# Neural-network predictions (not calculations)

crystal  method  remark  n-type SBH [eV]
AuAl2 (111)/single-layer SnSe2 contact  ML-r2SCAN+rVV10 with HSE06 band edges  this method failed a lab check  0.07
Ca2N/single-layer MoSi2N4 contact  ML-r2SCAN+rVV10 with HSE06 band edges  this method failed a lab check  -0.19
Ru (10-10)/single-layer WSi2N4 contact  ML-r2SCAN+rVV10 with HSE06 band edges  this method failed a lab check  0.64
Mo (110)/single-layer SnS2 contact  ML-r2SCAN+rVV10 with HSE06 band edges  this method failed a lab check  0.98